Rough figures, taken from calculations and perturbed at random

YF3, Zr atom at an interstitial site [+4], orthorhombic; approximate r2SCAN (remark: The lowest form's or the saddle's largest moves, in the smaller cell and then in HSE06, add up to over 0.8 Å, so HSE06's value is less sure); migration barrier (along [0 1 0]) 1.79 eV
HfO2 [Pca21], Ta migration by the interstitial mechanism, polar orthorhombic, charge +2, unpaired electrons: 1; approximate HSE06 (remark: r2SCAN's barrier changed by +0.33 eV from the smaller supercell to the larger, so it may not be converged in the cell's size); migration barrier (along [0 0 1]) 2.6 eV
C [Fd-3m], H(i)^-1, diamond-cubic; approximate r2SCAN; kinetic barrier to long-range diffusion (in all three dimensions) 3.12 eV
wurtzite GaN, As at a site normally held by N paired with an interstitial F atom at nearest-neighbour distance; approximate HSE06 (remark: the host may rearrange around As_N–F_i(+1); As_N–F_i can rearrange into a lower defect; F_i can rearrange into a lower defect); complex binding energy for total charge +1 1.09 eV
zinc-blende InP, one Mg atom in place of a host In atom adjacent to the Zn_In substitutional defect; approximate HSE06; transition level above valence band (0/-2) -0.09 eV
hafnon (HfSiO4), 1NN complex of the Hf monovacancy with the F-on-O substitution; approximate HSE06 (remark: F_O–v_Hf(-5) has rearranged away from the named sites; the host may rearrange around F_O–v_Hf(-5); F_O–v_Hf(-5) may not be converged); -3/-5 level, VBM-referenced 7.18 eV
α-Al2O3, interstitial hydrogen beside a missing aluminum atom; approximate HSE06; (0/-1) level measured from the valence band maximum 1.46 eV
wurtzite AlN, N_i interstitial beside an extra, interstitial N atom; approximate HSE06 (remark: the host may rearrange around N_i–N_i(-4); N_i–N_i(-4) may not be converged); energy lowering upon pairing, N_i(-3) + N_i(-1) → N_i–N_i(-4) -0.14 eV
beta-Si3N4 [P63/m], O_i-O_i complex; approximate HSE06 (remark: O_i–O_i(-4) may not be converged; O_i–O_i can rearrange into a lower defect); position of the -2/-4 level above the VBM 3.75 eV
Ru [P63/mmc], Cu_Ru bound to a nearest-neighbour Ru vacancy, hcp; approximate r2SCAN; migration energy (in all three dimensions) 1.64 eV
germanium, +1 state of Sb interstitial; approximate r2SCAN; rate-limiting migration barrier (in all three dimensions) 0.6 eV
zinc-blende SiGe [F-43m], nearest-neighbor pair of an extra, interstitial F atom and B in place of one Si atom, an ordered alloy; approximate HSE06 (remark: B_Si–F_i(0) can rearrange into a lower defect; B_Si–F_i can rearrange into a lower defect); transition level above valence band (0/-2) 1.1 eV
HfZrO4 [Pc], first-neighbour pair formed by the V_O defect and Ta at a site normally held by Hf, an ordered alloy; approximate HSE06; binding energy with pair and constituents neutral 0.53 eV
diamond cubic Si [Fd-3m], nearest-neighbour configuration of one Li atom in an interstitial position and one C atom in place of a host Si atom; approximate HSE06; binding energy for C_Si(0) + Li_i(+1) → C_Si–Li_i(+1) -0.03 eV
bixbyite Y2O3, Zr substituting for Y paired with an O interstitial; approximate HSE06; pair binding energy for a Fermi level at mid-gap 0.55 eV
α-quartz SiO2 [P3221], nearest-neighbour pair of the O monovacancy and Mg occupying one Si site; approximate HSE06; thermodynamic +1/0 level above the valence band 1.88 eV
Si2N2O [Cmc21], vacancy on the Si sublattice next to an empty O lattice site; approximate HSE06 (remark: the host may rearrange around v_O–v_Si(+2); a lower state of v_O–v_Si(+2) may be missing; v_Si can rearrange into a lower defect); energy lowering upon pairing, v_O(+2) + v_Si(0) → v_O–v_Si(+2) 4.22 eV
monoclinic ZrO2, Al in place of one Zr atom paired with a Hf atom occupying a Zr site; approximate HSE06; Fermi-level-dependent binding energy at the conduction band's bottom 0 eV
bixbyite Sc2O3, nearest-neighbor pair of Mg at a Sc site and F on the O site; approximate HSE06; E_B (neutral) 5.17 eV
Cu2O [Pn-3m], Mg on Cu's site next to Zn on Cu's site; approximate HSE06 (remark: the host may rearrange around Mg_Cu–Zn_Cu(0); the host may rearrange around Mg_Cu–Zn_Cu(-1); at or just beyond a band edge in HSE06); transition level below conduction band (0/-1) -0.01 eV
InGaZnO4 [P2/m], single Al atom replacing Ga adjacent to the Ga vacancy, an ordered alloy; approximate HSE06 (remark: Al_Ga–v_Ga can rearrange into a lower defect; v_Ga can rearrange into a lower defect); binding energy (positive if they attract) (Al_Ga(0) + v_Ga(-3) → Al_Ga–v_Ga(-3)) -0.09 eV
4H-SiC, S_C-Ti_Si complex; approximate HSE06; binding energy when E_F lies at mid-gap 0.84 eV
rutile TiO2, 1NN complex of Mg substituting for Ti with substitutional Ga on the Ti site; approximate HSE06 (remark: sensitive to the host's soft mode; the host may rearrange around Ga_Ti–Mg_Ti(+2)); energy released by the reaction Ga_Ti(+1) + Mg_Ti(0) + h⁺ → Ga_Ti–Mg_Ti(+2) -0.11 eV
zinc-blende ZnSe, Cl on Se's site next to interstitial H; approximate HSE06; binding energy with the Fermi level at mid-gap -0.07 eV
bixbyite In2O3, Be on In's site; approximate HSE06; transition level above valence band (0/-1) 1.15 eV
fcc Au, Au-site Ti with an adjacent Au vacancy; approximate r2SCAN; long-range migration barrier (in all three dimensions) 1.2 eV
WC-type TaN, Al_Ta + V_Ta complex; approximate r2SCAN (remark: 2 of the search's elastic bands or relaxations gave no result, which could hide a lower path); migration barrier (within the (0 0 1) plane) 3.44 eV
fluorite CeO2, vacancy left by a missing O atom immediately neighbouring a single Sc atom replacing Ce; approximate HSE06 (remark: a lower state of Sc_Ce–v_O(0) may be missing; a lower state of v_O(+1) may be missing); binding energy (attraction positive) for Sc_Ce(-1) + v_O(+1) → Sc_Ce–v_O(0) 0.86 eV
hexagonal GeO2, vacant O site in the first coordination shell of a vacancy left by a missing Ge atom; approximate HSE06 (remark: the host may rearrange around v_Ge–v_O(-4); v_Ge–v_O(-4) may not be converged; v_Ge–v_O can rearrange into a lower defect); ε(-2/-4) above the valence band maximum 5.85 eV
MoS2 [P63/mmc], interstitial As diffusion, bulk 2H, charge +1, unpaired electrons: 2; approximate r2SCAN (remark: r2SCAN's barrier changed by -0.21 eV from the smaller supercell to the larger, so it may not be converged in the cell's size; If the spin changes on the way, to 0 unpaired electrons, the barrier in r2SCAN could be as low as 0.26 eV; If the spin changes on the way, to 0 unpaired electrons, the barrier in HSE06 could be as low as 0.18 eV); migration enthalpy (within the (0 0 1) plane) 0.01 eV
zinc-blende GaAs, substitutional Ga on the As sublattice next to Mg replacing a Ga atom; approximate HSE06; -1/-2 level relative to the VBM 1.53 eV
Y3Al5O12, Ni_i(0), garnet; approximate r2SCAN; migration enthalpy (in all three dimensions) 0.41 eV